Q: What does ML-DFT-r2SCAN give for amorphous Si46B23Al20Na11 oxide (remark: a learned potential made the glass)?
A: The εs is 4.73.

Q: What does ML-DFT-r2SCAN give for glassy Ge–Sb–Se–S (11 at.% Ge, 33 at.% Sb, 15 at.% Se and 41 at.% S) (remark: a learned potential made the glass)?
A: The εs is 16.9.

Q: What does ML-DFT-r2SCAN give for glassy Al-Y-Ta-O-N (cation ratio Al:Y:Ta = 48:32:20, N/(N+O) = 0.31) (remark: a learned potential made the glass)?
A: The εs is 15.6.

Q: What does ML-DFT-r2SCAN give for glassy Y0.65Ge0.35Ox (remark: a learned potential made the glass)?
A: The εs is 15.0.

Task: estimate the ML-DFT-r2SCAN result for glassy Si0.41B0.28Ca0.18Hf0.13Ox (remark: a learned potential made the glass).
Answer: εs 6.86

Task: estimate the ML-DFT-r2SCAN result for amorphous Nb64W28K8 oxide (remark: a learned potential made the glass).
Answer: εs 16.6

Q: What does ML-DFT-r2SCAN give for glassy In0.49Zn0.32Si0.19Ox (remark: a learned potential made the glass)?
A: The εs is 12.7.

Task: estimate the ML-DFT-r2SCAN result for glassy indium yttrium oxide (Y/(In+Y) = 0.09) (remark: a learned potential made the glass).
Answer: εs 16.3

Q: What does ML-DFT-r2SCAN give for glassy Te0.53P0.39Nb0.08Ox (remark: a learned potential made the glass)?
A: The εs is 16.9.

Task: estimate the ML-DFT-r2SCAN result for glassy Si–Te–Se (40 at.% Si, 27 at.% Te and 33 at.% Se) (remark: a learned potential made the glass).
Answer: εs 8.1

Q: What does ML-DFT-r2SCAN give for amorphous Sb47Si12Se38S3 (remark: a learned potential made the glass)?
A: The εs is 21.5.

Q: What does ML-DFT-r2SCAN give for amorphous Ti46W45Ge9 oxide (remark: a learned potential made the glass)?
A: The εs is 14.9.